Surrogate-model predictions

When the nearest-neighbour pair of Sn substituting for Hf and Fe substituting for Si in hafnon, HfSiO4 is calculated with ML-estimated HSE06, the complex binding energy, Fe_Si(+2) + Sn_Hf(0) → Fe_Si–Sn_Hf(+2) is 0.12 eV.
We ran estimated HSE06 on a nearest-neighbor pair of a K atom at an interstitial site and an Y_Hf substitution in m-HfO2 and found that its binding energy (positive if they attract) (Fermi level at the host's own trapped hole's level) is 0.04 eV.
We ran ML-estimated HSE06 on interstitial F next to interstitial Ni in 4H-SiC [P63mc] and found that its E_B (neutral) is 2.12 eV.
We ran ML-HSE06 on an extra O atom between lattice sites paired with an extra Na atom between lattice sites at nearest-neighbour distance in silicon and found that its binding energy at E_F = the valence band's top is 0.35 eV.
When Ca at an Al site next to a Cl atom occupying a N site in 2H-AlN is calculated with ML-predicted HSE06, the energy released by the reaction Ca_Al(-1) + Cl_N(0) → Ca_Al–Cl_N(-1) is 0.46 eV.
When an O_i interstitial beside Bi replacing a Ge atom in germanium is calculated with ML-predicted HSE06, the binding energy (positive if they attract) (Bi_Ge(+1) + O_i(0) → Bi_Ge–O_i(+1)) is 0.01 eV.
We ran estimated HSE06 on a complex of a Ca_Ga substitution and an extra, interstitial Na atom in β-Ga2O3 and found that its E_B (neutral) is 4 eV.
We ran ML-estimated HSE06 on P on O's site next to Sr on Hf's site in Hf0.5Zr0.5O2 in hafnia's polar orthorhombic form, with Hf and Zr in alternate (001) planes and found that its binding energy (positive if they attract) (Fermi level at mid-gap) is 0.61 eV.
When Ni on Ge's site next to interstitial C in rutile GeO2 is calculated with ML-HSE06, the stabilization energy of the pair in Ni_Ge(-2) + C_i(+2) → Ni_Ge–C_i(0) is 3.04 eV.
When interstitial Na beside the O vacancy in hexagonal La2O3 is calculated with surrogate HSE06, the neutral binding energy is 0.64 eV.
We ran ML-HSE06 on In on B's site next to interstitial F in c-BAs and found that its binding energy associated with In_B(0) + F_i(-1) → In_B–F_i(-1) is 0.33 eV.
We ran ML-estimated HSE06 on a complex of substitutional Sc on the In sublattice and a H_i interstitial in zinc-blende InP and found that its pair binding energy for a Fermi level at the conduction band's bottom is 0.25 eV.